Estimated by a model fitted to DFT

With ML-estimated r2SCAN+rVV10, we obtain for cubic RuAl(111) on a hexagonal Dy(0001) substrate a work of separation of 4.22 J/m².
Calculations on orthorhombic PtSi(011) on a face-centered cubic Pt(100) substrate with ML-estimated r2SCAN+rVV10 yield a work of separation of 4.12 J/m².
Calculations on monoclinic ZrTe3(001) on a cubic MgTe2(110) substrate with ML-estimated r2SCAN+rVV10 (remark: this method failed a lab check: work of separation) yield a work of separation of 0.26 J/m².
Calculations on cubic Yb(111) on a cubic AlP(111)A substrate with ML-estimated r2SCAN+rVV10 (remark: this method failed a lab check: work of separation) yield a work of separation of 1.78 J/m².
With ML-estimated r2SCAN+rVV10, we obtain for cubic Co2MnSi(111) on a wolframite-type ZnWO4(010) substrate (remark: this method failed a lab check: work of separation) a work of separation of 1.43 J/m².
With ML-estimated r2SCAN+rVV10, we obtain for I4/mmm Gd2BiO2(101) on F-43m GaAs(110) (remark: this method failed a lab check: work of separation) a work of separation of 0.7 J/m².
Calculations on a film of Pt(111) on MoB2(01−12) (rhombohedral MoB2 structure) with ML-estimated r2SCAN+rVV10 (remark: this method has passed no lab check, and failed one on pairs that react) yield a work of separation of 4.08 J/m².
With ML-estimated r2SCAN+rVV10, we obtain for F-43m BeS(110) on I4/mmm Sr4P2O(001) a work of separation of 0.95 J/m².
With ML-estimated r2SCAN+rVV10, we obtain for I41md NbP(101) on P3121 BiPO4(0001) (remark: this method failed a lab check: work of separation) a work of separation of 1.2 J/m².
Calculations on cubic TiN(100) on a cubic TiCoSb(110) substrate with ML-estimated r2SCAN+rVV10 (remark: this method failed a lab check: work of separation) yield a work of separation of 1.65 J/m².
Calculations on Pm-3m ScAl3(111) on P3121 GaAsO4(0001) with ML-estimated r2SCAN+rVV10 (remark: this method failed a lab check: work of separation) yield a work of separation of 2.29 J/m².
Calculations on CsCl-type PrMg(100) on a tetragonal PdHg(101) substrate with ML-estimated r2SCAN+rVV10 yield a work of separation of 2.39 J/m².
With ML-estimated r2SCAN+rVV10, we obtain for C2/m Al2O3(100) on R-3m Ba3Nb2O8(01-15) a work of separation of 1.14 J/m².
With ML-estimated r2SCAN+rVV10, we obtain for hexagonal C(0001) on an orthorhombic FeB(110) substrate a work of separation of 0.06 J/m².
Calculations on a film of W(110) on PbF2(111) (fluorite structure) with ML-estimated r2SCAN+rVV10 (remark: this method failed a lab check: a work of adhesion's change between two substrates) yield a work of separation of 1.07 J/m².
Calculations on a film of Sb(0001) on NbSi2(0001) (C40 structure) with ML-estimated r2SCAN+rVV10 (remark: this method has passed no lab check, and failed one on pairs that react) yield a work of separation of 1.22 J/m².
Calculations on cubic SrS(100) on a cubic MgSe(100) substrate with ML-estimated r2SCAN+rVV10 yield a work of separation of 0.41 J/m².
Calculations on cubic ScAl3(111) on a tetragonal Ba2TiSi2O8(100) substrate with ML-estimated r2SCAN+rVV10 (remark: this method failed a lab check: work of separation) yield a work of separation of 0.95 J/m².
With ML-estimated r2SCAN+rVV10, we obtain for monoclinic HfTe3(001) on an orthorhombic YGe3(010) substrate a work of separation of 1.71 J/m².
With ML-estimated r2SCAN+rVV10, we obtain for cubic V3Sb(100) on a cubic Ge(111) substrate (remark: this method failed a lab check: work of separation) a work of separation of 2.82 J/m².
With ML-estimated r2SCAN+rVV10, we obtain for β-Ta2N(0001) on a cubic MgAu(110) substrate a work of separation of 3.18 J/m².
With ML-estimated r2SCAN+rVV10, we obtain for I41/amd Sn(100) on Fd-3m LiGa(100) a work of separation of 1.14 J/m².
Calculations on I4/mmm Pt2Si(112) on Fm-3m RbCl(110) with ML-estimated r2SCAN+rVV10 (remark: this method failed a lab check: work of separation) yield a work of separation of 0.41 J/m².
Calculations on tetragonal WSi2(001) on a rhombohedral Y2C(10-14) substrate with ML-estimated r2SCAN+rVV10 yield a work of separation of 3.2 J/m².
With ML-estimated r2SCAN+rVV10, we obtain for B2 HoHg(110) on a kesterite-type Cu2ZnSnS4(100) substrate (remark: this method failed a lab check: work of separation) a work of separation of 2.27 J/m².
With ML-estimated r2SCAN+rVV10, we obtain for a film of Be(0001) on NaTaO3(001) (orthorhombic perovskite structure) (remark: this method failed a lab check: a work of adhesion's change between two substrates) a work of separation of 0.88 J/m².
With ML-estimated r2SCAN+rVV10, we obtain for tetragonal Ti2N(210) on an orthorhombic PtGe2(110) substrate a work of separation of 2.96 J/m².
With ML-estimated r2SCAN+rVV10, we obtain for WC-type ZrTe(11-20) on an orthorhombic YF3(101) substrate (remark: this method failed a lab check: work of separation) a work of separation of 0.61 J/m².
Calculations on antifluorite Na2Te(110) on a tetragonal Ba4Sb2O(001) substrate with ML-estimated r2SCAN+rVV10 yield a work of separation of 0.42 J/m².
Calculations on orthorhombic WTe2(001) on an orthorhombic CaSO4(001) substrate with ML-estimated r2SCAN+rVV10 (remark: this method failed a lab check: work of separation) yield a work of separation of 0.23 J/m².
Calculations on γ-Ni(111) on a trigonal GeO2(10-10) substrate with ML-estimated r2SCAN+rVV10 (remark: this method failed a lab check: work of separation) yield a work of separation of 2.47 J/m².
With ML-estimated r2SCAN+rVV10, we obtain for I4/mmm WSi2(001) on P-6m2 WC(10-10) a work of separation of 3.56 J/m².